ML estimates for possibly hypothetical materials (not first-principles results).

We ran ML-r2SCAN+rVV10 on the (001) surface plane of yttrium oxide (YO3) (C2/m) and found that its height of occupied surface states above the valence-band maximum (VBM) is 0.155 eV.
We ran ML-r2SCAN+U on the (51-1) surface plane of barium manganese oxide (Ba5MnO6) (C2/m) and found that its height of occupied surface states above the valence-band maximum (VBM) is 0.180 eV.
We ran ML-r2SCAN+rVV10 on the (2-1-16) surface plane of BIrSe3 (R-3) and found that its height of occupied surface states above the valence-band maximum (VBM) is 0.260 eV.
When the (101) surface plane of rubidium barium vanadium sulfide (RbBaVS4) (Pnma) is calculated with ML-r2SCAN+rVV10, the height of occupied surface states above the valence-band maximum (VBM) is 0.393 eV.
When the (10-2) surface plane of lead scandium fluoride (Pb2ScF7) (P21/c) is calculated with ML-r2SCAN+U, the height of occupied surface states above the valence-band maximum (VBM) is 0.172 eV.
When the (010) surface plane of cesium actinium fluoride (CsAc2F7) (Cmmm) is calculated with ML-DFT-r2SCAN, the height of occupied surface states above the valence-band maximum (VBM) is 0.217 eV.
When the (110) surface plane of magnesium mercury sulfide (MgHg3S4) (P-43m) is calculated with ML-r2SCAN+rVV10, the height of occupied surface states above the valence-band maximum (VBM) is 0.394 eV.
When the (05-54) surface plane of barium gadolinium scandium sulfide (Ba3GdScS6) (R-3c) is calculated with ML-r2SCAN+rVV10, the height of occupied surface states above the valence-band maximum (VBM) is 0.277 eV.
We ran ML-DFT-r2SCAN on the (021) surface plane of FeSbS (Cmc21) and found that its height of occupied surface states above the valence-band maximum (VBM) is 0.230 eV.
We ran ML-DFT-r2SCAN on the (110) surface plane of Nb9AsO25 (I-4) and found that its height of occupied surface states above the valence-band maximum (VBM) is 0.389 eV.
We ran ML-DFT-r2SCAN on the (101) surface of Na2BeB2O5 (P21) and found that its height of occupied surface states above the valence-band maximum (VBM) is 0.73 eV.
We ran ML-DFT-r2SCAN on the (20-1) surface plane of zirconium oxide (ZrO2) (C2/c) and found that its height of occupied surface states above the valence-band maximum (VBM) is 0.360 eV.